Approximate values from a learned model (not calculations)

ML-r²SCAN run on ScIr in contact with GaN(000-1) finished: interfacial energy = 1.39 J/m^2
ML-r²SCAN run on CaAlRuO6 (P312) finished: estimated bandgap energy = 0.06 eV
ML-r2SCAN+rVV10 run on Ti54Ge21Sb14Zn11 metallic glass (remark: a learned potential made the glass) finished: E_form = -0.35 eV atom⁻¹
an ML model of a learned potential run on a-Al2O3-SrO-SiO2-Ta2O5 (molar ratio 53.1:23.4:20.3:3.1) finished: mass per unit volume = 3.34 g/cm3
ML-RPBE run on (10-10)-oriented La3RuBi surface (P63/mmc) finished: RPBE adsorption energy of C = 2.46 eV
ML-HSE run on Sr3P14 (P21/c), C on P's site (remark: further charges may be stable) finished: (-/0) CTL above the VBM = 0.77 eV
ML-HSE run on FeAsP (P2/m) finished: estimated bandgap energy = 1.17 eV
ML-r²SCAN run on Nb5W5Mo2 (P4/mmm) finished: resistivity ρ at 300 K = 4.9 μΩ-cm